Estimated by a model fitted to DFT

At the surrogate HSE06 level, the first-neighbour pair formed by an extra Na atom between lattice sites and an extra Cl atom between lattice sites in corundum (Al2O3) shows a binding energy (positive if they attract) (Cl_i(-1) + Na_i(-1) → Cl_i–Na_i(-2)) of 0.59 eV.
According to ML-HSE06, a single Ni interstitial as a nearest neighbour of substitutional Be on the Si site in 3C-SiC has a binding energy (positive if they attract) (between neutral defects) of 2.92 eV.